About these data: all values are estimated by a machine-learned model of the named method and are neither calculated nor measured. Some random noise has been added.

The binding energy (positive if they attract) (between neutral defects) that ML-predicted HSE06 hybrid DFT assigns to Cd on Ge's site next to interstitial B in zinc-blende SiGe (F-43m, an ordered alloy) is 2.0 eV.
This section concerns one Au atom in an interstitial position at the buried interface of Yb (fcc)-covered Si(111) (remark: an idealized interface), whose segregation energy (negative when the best interface site is more stable than a site inside the semiconductor) in ML-predicted r2SCAN meta-GGA is about -3.87 eV.
The binding energy (neutral pair from neutral constituents, > 0 is attractive) obtained with ML-predicted HSE06 hybrid DFT for the Cu_Si–Re_Si pair in alpha-quartz SiO2 (P3221, No. 154) is 4.6 eV.
We report the ML-predicted HSE06 hybrid DFT binding energy (positive if they attract) (between neutral defects) for the Au–Ru complex (Au_Ge–Ru_Ge) in α-quartz GeO2 as about 2.2 eV.
When one Hf atom in an interstitial position added to a dopant-vacancy complex of composition CV in diamond cubic elemental silicon (remark: all defects neutral) is treated with ML-predicted HSE06 hybrid DFT, the stepwise interstitial binding energy is about 5.1 eV.
For RuAl(110) on MgAl2O4(001) with 8.4 atoms/nm² of F where the two meet (remark: not checked against measurements), the relaxed adhesion energy (work per area to split the interface, minimized over which surface keeps the impurity) at the ML-predicted r2SCAN meta-GGA level of theory is 0.4 J/m².
For reference, the ML-predicted HSE06 hybrid DFT binding energy of the added interstitial for S at an interstitial site added to a dopant-vacancy complex of composition Sn2V in diamond-cubic Ge (Fd-3m) (remark: all defects neutral) is 2.9 eV.
The ML-predicted HSE06 hybrid DFT value of the association energy (energy released on pairing) for neutral pair from neutral constituents for the Cr_Ge–Co_Ge pair in zinc-blende Si0.5Ge0.5 (ordered alloy phase) is 0.23 eV.
Applied to P on the Si sublattice in the interfacial region of ScNiSi/Si(111) (remark: an idealized interface), ML-predicted r2SCAN meta-GGA gives the interfacial dopant segregation energy as about -1.80 eV.
Within the ML-predicted r2SCAN meta-GGA approximation, the dopant segregation energy (positive if the dopant prefers the semiconductor interior to every interface site) for Sn occupying one Si site at the interface between TiIr and Si(001) (remark: an idealized interface) takes the value 0.0 eV.
For Zn(0001)/β-gallia-structured Ga2O3(100) with 1.2e15 atoms/cm² of O between film and substrate (remark: this method failed a lab check: a work of adhesion's change between two substrates), the ML-predicted r2SCAN+rVV10 relaxed work of adhesion is 0.6 J/m².
The ML-predicted HSE06 hybrid DFT result for the capture energy (drop in energy on adding one neutral interstitial to the neutral cluster) of α-Ge containing interstitial Ti attached to the Ga3V complex is 2.6 eV.
The entry for a defect pair of an As-on-Be substitution and a Pd-on-Be substitution in bromellite (BeO) records the ML-predicted HSE06 hybrid DFT pairing energy (neutral pair from neutral constituents, positive if bound) as 3.4 eV.
For the Eb (energy cost of separating the pair) for neutral defects for interstitial Ta adjacent to substitutional C in diamond-cubic Ge, the ML-predicted HSE06 hybrid DFT value is 1.43 eV.
